A fitted model's guesses for materials that may not exist (not first-principles results)

monolayer Sb2Te3 on Ti2CCl2; ML-r2SCAN+rVV10 with HSE06 band edges (remark: this method failed a lab check); electron barrier: 0.2 eV
orthorhombic RuP₂(101)/cubic CrN(100) interface; ML-r2SCAN+rVV10 (remark: this method failed a lab check); work of separation: 2.3 J/m²